{"compound": "Cu3Sn(100)/SrTiO3(100) stack", "method": "ML-r2SCAN+rVV10", "remark": "this method failed a lab check", "separation work [J/m²]": 0.9}
{"compound": "ScPt3(100)/Ba2MgWO6(100) stack", "method": "ML-r2SCAN+rVV10", "remark": "this method failed a lab check", "separation work [J/m²]": 2.3}
{"compound": "SrCO3(101)/SnO2(100) stack, coincidence cell 2", "method": "ML-r2SCAN+rVV10", "remark": "this method failed a lab check", "separation work [J/m²]": 0.8}
{"compound": "FePt(101)/MgAl2O4(111) stack", "method": "ML-r2SCAN+rVV10", "remark": "this method failed a lab check", "separation work [J/m²]": 2.4}
{"compound": "DyCl3(001)/NaBr(100) stack", "method": "ML-r2SCAN+rVV10", "remark": "this method failed a lab check", "separation work [J/m²]": 0.2}
{"compound": "Cmcm InBr(010) on Pm-3m CsPbF3(100), fit 2", "method": "ML-r2SCAN+rVV10", "remark": "this method failed a lab check", "separation work [J/m²]": 0.3}
{"compound": "TiO2(100) [P4_2/mnm]/BaNbO3(100) stack", "method": "ML-r2SCAN+rVV10", "remark": "this method failed a lab check", "separation work [J/m²]": 1.7}
{"compound": "YSe(100)/Hf(10-11) stack, coincidence cell 4", "method": "ML-r2SCAN+rVV10", "remark": "this method failed a lab check", "separation work [J/m²]": 1.9}
{"compound": "NbTe4(100)/AlSb(110) stack", "method": "ML-r2SCAN+rVV10", "remark": "this method failed a lab check", "separation work [J/m²]": 0.5}
{"compound": "SrSn(111)/trigonal SiO2(01-11) stack", "method": "ML-r2SCAN+rVV10", "remark": "this method failed a lab check", "separation work [J/m²]": 1.7}
{"compound": "V3Sn(100)/NiF2(100) stack", "method": "ML-r2SCAN+rVV10", "remark": "this method failed a lab check", "separation work [J/m²]": 2.0}
{"compound": "Fm-3m LiF(100) on Im-3 IrP3(110), fit 2", "method": "ML-r2SCAN+rVV10", "remark": "this method failed a lab check", "separation work [J/m²]": 0.3}